Estimates, from a fitted model

# ML-estimated room-temperature resistivity [μΩ cm]
CeRu₂P₂: 120
Ti₄Cu₃: 42
GeSb2: 70
PrRh₄Sb₁₂: 250
Mn₃Cu₀.₇₉Ag₀.₂₁O₀.₉₁: 110
EuFe₂Al₉: 100
NiInS: 62
GdCo₃C: 160
GdGe₃As₂: 100
YbNi₄N₀.₂P₁.₈: 78
Eu₃Ir₄Sn₁₃: 110
Fe₄Ag₃As₄: 320
K₂CsGe₁₇: 130
cubic Ti₃Ge [Pm3̄n]: 100
Ba3ZnP: 190
Ca0.47La0.53FeAs2: 490
NaLaBi: 220
SiNiPd: 44
DyCo₂Re₂: 66
SrCu₂P₂: 48
Sc2Si2Ni3: 77
Zr₂SiC: 36
Hf₀.₉Zr₀.₁: 43
LaNi₂O₂: 75